At the ML-DFT-r2SCAN level, the largely disordered Ba3Al/a-HfSiO4 interface (remark: a learned potential made the glass; this method failed a lab check) shows a Φm,eff of 3.5 eV. According to ML-r²SCAN with HSE06 band edges, YGa2 on a germanium (100) substrate (remark: this method failed a lab check) has a Schottky barrier height for electrons of 0.3 eV. According to ML-r²SCAN with hybrid band edges, a-Dy0.9Ca0.1O1.45 on top of gallium nitride (remark: a learned potential made the glass; this method failed a lab check; 4f levels left out) has a conduction-band offset (insulator minus the semiconductor) of 1.3 eV. According to ML-r²SCAN and r²SCAN+rVV10, monoclinic BiSe2 in C2/m has a total (electronic + ionic) dielectric constant of 49. At the ML-DFT-r2SCAN level, crystalline TaYN2 on amorphous ZrO2 (remark: a learned potential made the glass; this method failed a lab check) shows a Φm,eff of 3.6 eV. At the ML-PBEsol+SOC level, Ni3Ir in Im-3m shows an electron-phonon resistivity at 300 K of 10 uOhm cm. At the ML-r²SCAN+rVV10 with HSE06 band edges level, the Pt3Sn (111)/magnesium gallate (001) interface shows a Schottky barrier height for electrons of 2.0 eV. According to ML-DFT-r2SCAN, monoclinic Y3Pd4Ag7 in C2/m has an ωp of 3.8 eV.